Estimates for ideal, clean interfaces

formula; functional; remark; result
Pm-3n Nb3Sn(110) on Pm-3m TiRe(100); ML-r2SCAN+rVV10; -; ideal work of separation (W_sep) 6.12 J/m²
Mg(10-10) [P6_3/mmc]/Ba2TiO4(010) [P2_1/c] interface; ML-r2SCAN+rVV10; this method failed a lab check: work of separation; ideal work of separation (W_sep) 0.72 J/m²
IrGe(001) [Pnma]/Ti3Al(20-21) [P6_3/mmc] interface; ML-r2SCAN+rVV10; -; ideal work of separation (W_sep) 3.93 J/m²
VB(010) [Cmcm]/ErMg(100) [Pm-3m] interface; ML-r2SCAN+rVV10; -; ideal work of separation (W_sep) 3.46 J/m²
SrPd5(0001) [P6/mmm]/NbGa3(001) [I4/mmm] interface; ML-r2SCAN+rVV10; -; ideal work of separation (W_sep) 4.03 J/m²
ScNi2(111) [Fd-3m]/Ba3P2O8(0001) [R-3m] interface; ML-r2SCAN+rVV10; this method failed a lab check: work of separation; ideal work of separation (W_sep) 1.07 J/m²
P-4m2 CdZnTe2(001) [zincblende (100)] on Imma Zn2SnO4(001) [spinel (100)]; ML-r2SCAN+rVV10; -; ideal work of separation (W_sep) 1.2 J/m²
P6422 TaSi2(0001) on Pm-3m LaPb3(111); ML-r2SCAN+rVV10; -; ideal work of separation (W_sep) 1.9 J/m²
Tc(0001) [P6_3/mmc]/Sr3As4(010) [Fdd2] interface; ML-r2SCAN+rVV10; this method failed a lab check: work of separation; ideal work of separation (W_sep) 2.15 J/m²
PtSn(10-11) [P6_3/mmc]/MoP(10-11) [P-6m2] interface; ML-r2SCAN+rVV10; -; ideal work of separation (W_sep) 2.72 J/m²
Im-3m Li(110) on Pm-3m Ti3InN(110); ML-r2SCAN+rVV10; -; ideal work of separation (W_sep) 2.14 J/m²
TaSi2(10-10) [P6_422]/NdCd(110) [Pm-3m] interface; ML-r2SCAN+rVV10; -; ideal work of separation (W_sep) 2.79 J/m²
Im-3m Na(100) on P63mc AlN(10-10); ML-r2SCAN+rVV10; this method failed a lab check: work of separation; ideal work of separation (W_sep) 0.98 J/m²
Pm-3m NbIr3(110) on Pnma Pt2Ge3(100); ML-r2SCAN+rVV10; -; ideal work of separation (W_sep) 4.26 J/m²
CoSi(100) [P2_13]/BaSe3(100) [P-42_1m] interface; ML-r2SCAN+rVV10; this method failed a lab check: work of separation; ideal work of separation (W_sep) 1.18 J/m²
Ti5Si3(0001) [P6_3/mcm]/Ho(10-11) [P6_3/mmc] interface; ML-r2SCAN+rVV10; -; ideal work of separation (W_sep) 3 J/m²
Fddd TiSi2(001) on R-3 SbI3(0001); ML-r2SCAN+rVV10; this method failed a lab check: work of separation; ideal work of separation (W_sep) 0.7 J/m²
MnGa(001) [P4/mmm]/TaIr3(111) [Pm-3m] interface; ML-r2SCAN+rVV10; -; ideal work of separation (W_sep) 4.71 J/m²
Y2C3(110) [I-43d]/YB6(110) [Pm-3m] interface; ML-r2SCAN+rVV10; -; ideal work of separation (W_sep) 2.86 J/m²
Mo(110) on CaMoO4(001) (scheelite structure); ML-r2SCAN+rVV10; this method failed a lab check: a work of adhesion's change between two substrates; separation work 1.75 J/m²
ThGe(100) [Fm-3m]/CdSnAs2(100) [I-42d] interface; ML-r2SCAN+rVV10; this method failed a lab check: work of separation; ideal work of separation (W_sep) 1.28 J/m²
Ag2F(01-11) [P-3m1]/Ir3Ge7(110) [Im-3m] interface; ML-r2SCAN+rVV10; -; ideal work of separation (W_sep) 1.79 J/m²
ScS(100) [Fm-3m]/ScPt(110) [Pm-3m] interface; ML-r2SCAN+rVV10; -; ideal work of separation (W_sep) 1.31 J/m²
V2AlC(0001) [P6_3/mmc]/NdZn(111) [Pm-3m] interface; ML-r2SCAN+rVV10; -; ideal work of separation (W_sep) 3.41 J/m²
LaCuOSe(100) [P4/nmm]/CdAs2(110) [I4_122] interface; ML-r2SCAN+rVV10; -; ideal work of separation (W_sep) 0.8 J/m²
P63/mmc La(0001) on P63/mmc BaAgSb(0001); ML-r2SCAN+rVV10; this method failed a lab check: work of separation; ideal work of separation (W_sep) 1.07 J/m²
MgPd(100) [Pm-3m]/Zr3AlN(021) [Cmcm] interface; ML-r2SCAN+rVV10; -; ideal work of separation (W_sep) 4.07 J/m²
TiN(100) [Fm-3m]/Ti3SiC2(0001) [P6_3/mmc] interface; ML-r2SCAN+rVV10; -; ideal work of separation (W_sep) 2.99 J/m²
caesium chloride-structured RuSi(110) covered by Rh(001); ML-r2SCAN+rVV10; this method has passed no lab check, and failed one on pairs that react; separation work 4.52 J/m²
PmPo(100) [Fm-3m]/ScRh3(111) [Pm-3m] interface; ML-r2SCAN+rVV10; -; ideal work of separation (W_sep) 2.46 J/m²
W2C(010) [Pbcn]/TcP3(100) [Pnma] interface; ML-r2SCAN+rVV10; this method failed a lab check: work of separation; ideal work of separation (W_sep) 3.71 J/m²
P4/mmm K2PdCl4(100) on Pnma TlAgTe(100); ML-r2SCAN+rVV10; -; ideal work of separation (W_sep) 0.42 J/m²